ML-hybrid DFT (HSE06) predicts that Bi2O2Se (space group P63/mmc) has an electronic permittivity of 9.8.
ML-r2SCAN+U gives cubic AgCu3Fe4O12 (space group Im-3) an estimated band gap of 0.00 eV.